amorphous SiO2/HfO2 with an oxide layer of 50% Ac and 50% Tl, at 3.6×10¹⁴ cations/cm² was studied in ML-r²SCAN (remark: a learned potential made the glass; this method failed a lab check; the HfO2 is largely crystalline), where its ΔVt equals -0.91 V.
SiO<sub>2</sub>/HfO<sub>2</sub> (amorphous, oxide dipole layer with Dy/Zr = 50/50) was studied in ML-r²SCAN (remark: a learned potential made the glass; this method failed a lab check; the HfO2 is largely crystalline), where its ΔVt equals -0.23 V.
amorphous SiO2/HfO2 with an oxide layer of 50% Li and 50% Sn was studied in ML-r²SCAN (remark: a learned potential made the glass; this method failed a lab check; the HfO2 is largely crystalline), where its ΔVt equals -0.47 V.
Within ML-r²SCAN, SiO<sub>2</sub>/HfO<sub>2</sub> (amorphous, oxide dipole layer with Tb/Ba = 75/25) (remark: a learned potential made the glass; this method failed a lab check; the HfO2 is largely crystalline) is found to have a ΔVt of -0.72 V.
Within ML-r²SCAN, the amorphous SiO<sub>2</sub>/HfO<sub>2</sub> interface with 10.9×10¹⁴ cations per cm² (50% Ac, 50% Ta) added as an oxide layer (remark: a learned potential made the glass; this method failed a lab check; the HfO2 is largely crystalline) is found to have a ΔVt of -0.38 V.
Within ML-r²SCAN, SiO<sub>2</sub>/HfO<sub>2</sub> (amorphous, oxide dipole layer with La/Be = 75/25) (remark: a learned potential made the glass; this method failed a lab check; the HfO2 is largely crystalline) is found to have a ΔVt of -0.51 V.
an amorphous SiO<sub>2</sub>/HfO<sub>2</sub> stack with a layer of thorium oxide at a cation areal density of 10.9×10¹⁴ cm⁻² was studied in ML-r²SCAN (remark: a learned potential made the glass; this method failed a lab check; the HfO2 is largely crystalline), where its ΔVt equals -0.41 V.
SiO<sub>2</sub>/HfO<sub>2</sub> (amorphous, oxide dipole layer with V/Nd = 75/25) was studied in ML-r²SCAN (remark: a learned potential made the glass; this method failed a lab check; the HfO2 is largely crystalline), where its ΔVt equals -0.29 V.